Estimates for ideal, clean interfaces

With ML-r²SCAN+rVV10, we obtain for hexagonal Pd2Si(10-10)/hexagonal Pt2Ge(10-11) a work of separation per unit area of 3.09 J/m2.

Calculations on tetragonal NbPd3(101)/cubic TiW(100) [bcc (100)] with ML-r²SCAN+rVV10 yield a work of separation per unit area of 4.58 J/m2.

With ML-r²SCAN+rVV10, we obtain for cubic ZrRh3(111)/tetragonal CuAl2(211) a work of separation per unit area of 4.26 J/m2.

With ML-r²SCAN+rVV10, we obtain for Ag(001) deposited on Al-terminated AlB2(0001) (remark: this method has passed no lab check, and failed one on pairs that react) an interface separation energy of 2.19 J/m2.

Calculations on cubic Rb2O(111)/monoclinic Ga4GeO8(001) with ML-r²SCAN+rVV10 yield a work of separation per unit area of 0.69 J/m2.

Calculations on tetragonal Pd4Se(100)/hexagonal BaAg5(0001) with ML-r²SCAN+rVV10 yield a work of separation per unit area of 2.88 J/m2.

Calculations on cubic HoRh(110)/tetragonal La2Pd2O5(100) with ML-r²SCAN+rVV10 (remark: this method failed a lab check: work of separation) yield a work of separation per unit area of 2.33 J/m2.

Calculations on trigonal V6C5(0001)/orthorhombic Ni3B(010) with ML-r²SCAN+rVV10 yield a work of separation per unit area of 5.68 J/m2.

With ML-r²SCAN+rVV10, we obtain for tetragonal CuAu(110)/hexagonal YbSi2(10-11) a work of separation per unit area of 2.44 J/m2.

With ML-r²SCAN+rVV10, we obtain for hexagonal YSF(10-10)/orthorhombic BaTiO3(010) a work of separation per unit area of 1.17 J/m2.

Calculations on orthorhombic Cr3C2(001)/trigonal La2O2Se(0001) with ML-r²SCAN+rVV10 (remark: this method failed a lab check: work of separation) yield a work of separation per unit area of 1.69 J/m2.

With ML-r²SCAN+rVV10, we obtain for hexagonal MoC(10-10)/tetragonal SnF4(001) (remark: this method failed a lab check: work of separation) a work of separation per unit area of 0.36 J/m2.